Properties predicted by machine learning for materials that may not exist:

ML-r2SCAN with HSE06 band edges gives the point defect Mn_Ba in BaMgMn2O6 in P-31m (growth conditions giving the lowest defect formation energy) (remark: further charges may be stable) a formation energy with Fermi level in mid gap of 2.52 eV.
ML-r2SCAN with HSE06 band edges predicts that the point defect F_Se in Sc2Se3 in C2/m (growth conditions giving the lowest defect formation energy) (remark: further charges may be stable) has a formation energy with Fermi level in mid gap of 0.38 eV.
ML-r2SCAN with HSE06 band edges predicts that the point defect H_i in CaGa2K2O9Sn3 in Cm (growth conditions giving the lowest defect formation energy) (remark: further charges may be stable) has a formation energy with Fermi level in mid gap of 0.92 eV.
ML-r2SCAN+rVV10 with HSE06 band edges predicts that the point defect Va_Sb in Sb2Sr in Pc (growth conditions giving the lowest defect formation energy) (remark: further charges may be stable) has a formation energy with Fermi level in mid gap of 0.93 eV.
ML-r2SCAN with HSE06 band edges gives N on O's site in Sr2MgSi2O7 in P-421m (in the growth that favours it most) (remark: further charges may be stable) a formation energy with Fermi level in mid gap of 1.66 eV.
ML-r2SCAN with HSE06 band edges predicts that Sb on Ge's site in Ge7Si25 in P1 (in the growth that favours it most) (remark: further charges may be stable) has a formation energy with Fermi level in mid gap of 0.66 eV.
an ML model of the study of a defect (r2SCAN, against HSE06's band edges) predicts that the point defect F_i in MgMo2O7 in P2_1/c (remark: further charges may be stable) has a defect's formation energy in mid-gap, under the growth that favours it of 1.78 eV.
an ML model of the study of a defect (r2SCAN+rVV10, against HSE06's band edges) gives the point defect Ni_i in CdPRaSe2Sm in Cmcm (remark: further charges may be stable) a defect's formation energy in mid-gap, under the growth that favours it of 1.44 eV.
an ML model of the study of a defect (r2SCAN, against HSE06's band edges) gives the point defect H_i in Be2C3Si2 in I-4m2 (remark: further charges may be stable) a defect's formation energy in mid-gap, under the growth that favours it of 1.83 eV.
an ML model of the study of a defect (r2SCAN+rVV10, against HSE06's band edges) predicts that the point defect Ag_i in ordered Sn0.125Ge0.875S in R3m (remark: further charges may be stable) has a defect's formation energy in mid-gap, under the growth that favours it of 1.26 eV.
ML-r2SCAN+rVV10 with HSE06 band edges predicts that Cd on Rb's site in RbCd2InSe4 in I-42m (in the growth that favours it most) (remark: further charges may be stable) has a formation energy with Fermi level in mid gap of 0.67 eV.
an ML model of the study of a defect (r2SCAN, against HSE06's band edges) predicts that Si on B's site in AgHg2BS4 in Pmn21 (remark: further charges may be stable) has a defect's formation energy in mid-gap, under the growth that favours it of -0.03 eV.
ML-r2SCAN with HSE06 band edges predicts that the point defect P_Ge in GeO6SrTe in P312 (growth conditions giving the lowest defect formation energy) (remark: further charges may be stable) has a formation energy with Fermi level in mid gap of 0.51 eV.
ML-r2SCAN with HSE06 band edges predicts that the point defect N_O in Ga5Lu3O12 garnet (growth conditions giving the lowest defect formation energy) (remark: further charges may be stable) has a formation energy with Fermi level in mid gap of 2.55 eV.
ML-r2SCAN with HSE06 band edges predicts that the point defect Sc_i in BCaO4Sc in P2_1/m (growth conditions giving the lowest defect formation energy) (remark: further charges may be stable) has a formation energy with Fermi level in mid gap of 2.40 eV.
ML-r2SCAN+rVV10 with HSE06 band edges gives the point defect Dy_Sr in BiCdPSr2 in P2_1/m (growth conditions giving the lowest defect formation energy) (remark: further charges may be stable) a formation energy with Fermi level in mid gap of 1.09 eV.
an ML model of the study of a defect (r2SCAN+rVV10, against HSE06's band edges, with one trapped carrier's self-interaction removed) gives the point defect As_Se in BeCd3Se4 in P-43m (remark: further charges may be stable) a defect's formation energy in mid-gap, under the growth that favours it of 0.90 eV.
ML-r2SCAN with HSE06 band edges predicts that the point defect Sb_Sn in O4SnZn2 in P4_122 (growth conditions giving the lowest defect formation energy) (remark: further charges may be stable) has a formation energy with Fermi level in mid gap of -1.28 eV.
ML-r2SCAN with HSE06 band edges predicts that the point defect H_i in GaLiO8W2 in P2/c (growth conditions giving the lowest defect formation energy) (remark: further charges may be stable) has a formation energy with Fermi level in mid gap of -0.33 eV.
ML-r2SCAN with HSE06 band edges gives the point defect Va_Nd in CN2Nd2O in R-3m (growth conditions giving the lowest defect formation energy) (remark: further charges may be stable) a formation energy with Fermi level in mid gap of 5.13 eV.
an ML model of the study of a defect (r2SCAN, against HSE06's band edges) predicts that the point defect F_i in MgO3Zr in R3c (remark: further charges may be stable) has a defect's formation energy in mid-gap, under the growth that favours it of 1.68 eV.
ML-r2SCAN with HSE06 band edges predicts that the point defect Ca_i in C2CaO6Sn in P6_3/mmc (growth conditions giving the lowest defect formation energy) (remark: further charges may be stable) has a formation energy with Fermi level in mid gap of 3.99 eV.
ML-r2SCAN with HSE06 band edges predicts that the point defect Zn_O in NZP-type BaO24P6Zr4 (growth conditions giving the lowest defect formation energy) (remark: further charges may be stable) has a formation energy with Fermi level in mid gap of 2.29 eV.
ML-r2SCAN with HSE06 band edges gives the point defect N_O in AlBiCo3O6 in C2/c (growth conditions giving the lowest defect formation energy) (remark: further charges may be stable) a formation energy with Fermi level in mid gap of 2.66 eV.